Calculated results with some random noise added

With approximate HSE06, we obtain for the N_O-Ta_Hf pair in polar orthorhombic HfO2 (remark: the host may rearrange around N_O–Ta_Hf(+6); N_O–Ta_Hf(+6) may not be converged; the host may rearrange around N_O(+5); N_O(+5) may not be converged) an energy gain upon N_O(+5) + Ta_Hf(+1) → N_O–Ta_Hf(+6) of -0.66 eV.